Throughout this document, values are a machine-learned model's estimates of what the named functional would produce, not calculations or measurements. Some random noise has been added.

The ML-estimated r2SCAN functional places the minimum segregation energy (interface minus semiconductor interior, at the most favourable site) for an interstitial Mn atom at the Mo/Si(001) interface (remark: an idealized interface) at about -2.2 eV.
Our ML-estimated r2SCAN estimate of the solute segregation energy (energy with the dopant at its preferred interface site less that with it in the semiconductor) for one C atom in place of a host Ge atom at the interface that Ge(001) forms with Bi (remark: an idealized interface) is 0.01 eV.
Going by ML-estimated r2SCAN, the segregation energy (final minus initial energy as the dopant leaves the semiconductor interior for the best interface site) for an extra Pt atom between lattice sites at an interface site in the ZrSi (FeB type)/Si(110) stack (remark: an idealized interface) should be -2.20 eV.
The predicted segregation energy (final minus initial energy as the dopant leaves the semiconductor interior for the best interface site) for a substitutional Ga atom at the SiGe(001) face beneath a layer of Ni3Si (Cu3Au type) (remark: an idealized interface), using ML-estimated r2SCAN, is -0.5 eV.
For the segregation energy (energy change on moving the dopant from inside the semiconductor to its most stable interface site) of one Sc atom in an interstitial position at the Si(001) face beneath a layer of amorphous SiO1.22N0.52 (remark: an idealized interface; a learned potential made the glass), ML-estimated r2SCAN yields about -1.68 eV.
Estimated best-site segregation energy for the Ni interstitial at the junction of TaSn2 and Si(001) (remark: an idealized interface) (ML-estimated r2SCAN): -1.5 eV.
The ML-estimated r2SCAN data give the dopant segregation energy (best interface site relative to the semiconductor interior, negative if the interface is preferred) for interstitial F at an interface site in the ScPd2Ga/Si(001) stack (remark: an idealized interface) as about -1.5 eV.
In the case of S occupying one Si site placed at the ScAs-on-Si(001) interface (remark: an idealized interface), the interfacial segregation energy (energy at the preferred interface site, taking the semiconductor interior as zero) from ML-estimated r2SCAN is -1.59 eV.
The value we adopt for the ML-estimated r2SCAN segregation energy (dopant energy at the best interface site minus that inside the semiconductor) of interstitial N at the plane of contact between CuAl2 and Ge(110) (remark: an idealized interface) is -4.1 eV.
Evaluating the segregation energy (minimum dopant energy over interface sites minus its energy within the semiconductor) for the W_i defect at the interface of NbNi3 (relaxed from COD 1522733) on Si(001) (remark: an idealized interface) with ML-estimated r2SCAN gives -2.3 eV.
The ML-estimated r2SCAN number for the dopant segregation energy (positive if the dopant prefers the semiconductor interior to every interface site) of a substitutional Se atom at the buried interface of YAu-covered Si(110) (remark: an idealized interface) is -2.7 eV.
Next is substitutional B at the MoNi4/Si(111) interface (remark: an idealized interface), where ML-estimated r2SCAN puts the dopant segregation energy (best interface site relative to the semiconductor interior, negative if the interface is preferred) at about -1.0 eV.
The ML-estimated r2SCAN prediction for the interface segregation energy of the H_i defect at an interface site in the Zr2Si/Ge(111) stack (remark: an idealized interface) is -1.5 eV.
ML-estimated r2SCAN puts the interfacial segregation energy (energy at the preferred interface site, taking the semiconductor interior as zero) for a single Sn atom replacing Si at the interface between amorphous AlO1.29N0.14 and Si(001) (remark: an idealized interface; a learned potential made the glass) at -0.2 eV.
Method: ML-estimated r2SCAN; property: segregation energy per atom (most stable interface position minus a position inside the semiconductor); structure: Li at an interstitial site placed at the VSi2-on-Si(110) interface (remark: an idealized interface); value: -0.7 eV.
Estimated solute segregation energy (energy with the dopant at its preferred interface site less that with it in the semiconductor) for the Li_i defect at an interface site in the TaSi2/SiGe(110) stack (remark: an idealized interface) (ML-estimated r2SCAN): -1.4 eV.
Entry for an extra Ru atom between lattice sites where ZrGe (FeB type) meets Si(111) (remark: an idealized interface): ML-estimated r2SCAN solute segregation energy (energy with the dopant at its preferred interface site less that with it in the semiconductor) = -2.5 eV.
